Machine-learning estimates, not calculations

Calculations on P41212 SiO2(101) on P-3m1 MgO2H2(0001) with ML-estimated r2SCAN+rVV10 yield a W_sep of 0.77 J m-2.
Calculations on Fm-3m NdSe(100) on Pcca BiGaO3(001) with ML-estimated r2SCAN+rVV10 (remark: this method failed a lab check: work of separation) yield a W_sep of 1.4 J m-2.
With ML-estimated r2SCAN+rVV10, we obtain for the cubic vanadium(111)/rhombohedral nickel bromide (0001) interface (remark: this method failed a lab check: work of separation) a W_sep of 0.73 J m-2.
With ML-estimated r2SCAN+rVV10, we obtain for the cubic PdCu₃(100)/tetragonal barium triselenide (100) interface (remark: this method failed a lab check: work of separation) a W_sep of 1.85 J m-2.
With ML-estimated r2SCAN+rVV10, we obtain for the cubic copper(100)/orthorhombic Te₂SO₇(010) interface (remark: this method failed a lab check: work of separation) a W_sep of 0.38 J m-2.
Calculations on Cmcm SrSn(010) on R-3c Ga2O3(0001) with ML-estimated r2SCAN+rVV10 (remark: this method failed a lab check: work of separation) yield a W_sep of 1.93 J m-2.
Calculations on Pnma Ru2Si(001) on P63/mmc Ti(0001) with ML-estimated r2SCAN+rVV10 yield a W_sep of 5.36 J m-2.
Calculations on the tetragonal dimolybdenum nitride (001)/rhombohedral KNdTe₂(101̄4) interface with ML-estimated r2SCAN+rVV10 (remark: this method failed a lab check: work of separation) yield a W_sep of 1.16 J m-2.
Calculations on iridium(111) on an yttrium monosilicide (111) substrate with ML-estimated r2SCAN+rVV10 (remark: this method has passed no lab check, and failed one on pairs that react) yield a W_sep of 3.98 J m-2.
With ML-estimated r2SCAN+rVV10, we obtain for the cubic copper(110)/cubic LaMg₃(100) interface a W_sep of 2.34 J m-2.
Calculations on Al(111) on Re-ended ReB2(0001) (rhenium diboride structure) with ML-estimated r2SCAN+rVV10 (remark: this method has passed no lab check, and failed one on pairs that react) yield a W_sep of 4.78 J m-2.
With ML-estimated r2SCAN+rVV10, we obtain for gold(001) on a lithium oxide (111) substrate (remark: this method failed a lab check: a work of adhesion's change between two substrates) a W_sep of 0.76 J m-2.
With ML-estimated r2SCAN+rVV10, we obtain for the cubic zinc sulfide (110)/monoclinic lutetium niobate (010) interface a W_sep of 0.49 J m-2.
With ML-estimated r2SCAN+rVV10, we obtain for the cubic aluminum(100)/orthorhombic ZrPtGe(100) interface a W_sep of 3.2 J m-2.
Calculations on the hexagonal Pt₂Si₃(0001)/hexagonal PtSn(101̄0) interface with ML-estimated r2SCAN+rVV10 yield a W_sep of 1.92 J m-2.
With ML-estimated r2SCAN+rVV10, we obtain for P-6m2 WC(10-11) on P42/mnm GeO2(110) (remark: this method failed a lab check: work of separation) a W_sep of 2.11 J m-2.
With ML-estimated r2SCAN+rVV10, we obtain for the cubic yttrium dititanate (110)/cubic strontium fluoride (110) interface a W_sep of 0.77 J m-2.
Calculations on the monoclinic Pd₅B₂(100)/orthorhombic zirconia(110) interface with ML-estimated r2SCAN+rVV10 (remark: this method failed a lab check: work of separation) yield a W_sep of 1.64 J m-2.
Calculations on the hexagonal sodium phosphide (0001)/trigonal Ba₅Ta₄O₁₅(0001) interface with ML-estimated r2SCAN+rVV10 yield a W_sep of 1 J m-2.
Calculations on the cubic zirconia(110)/tetragonal CdZnTe₂(112) [zincblende (110)] interface with ML-estimated r2SCAN+rVV10 yield a W_sep of 0.74 J m-2.
With ML-estimated r2SCAN+rVV10, we obtain for the orthorhombic Zr₂Se(100)/hexagonal pentatitanium trisilicide (101̄1) interface a W_sep of 2.43 J m-2.
Calculations on the cubic TiW(111) [bcc (111)]/hexagonal Zr₃Al₃C₅(0001) interface with ML-estimated r2SCAN+rVV10 yield a W_sep of 3.27 J m-2.
Calculations on I4/mmm Ba2ZrS4(110) on R-3m NaYS2(0001) with ML-estimated r2SCAN+rVV10 yield a W_sep of 0.3 J m-2.
Calculations on the rhombohedral nickel carbide (101̄4)/cubic cobalt(110) interface with ML-estimated r2SCAN+rVV10 yield a W_sep of 3.95 J m-2.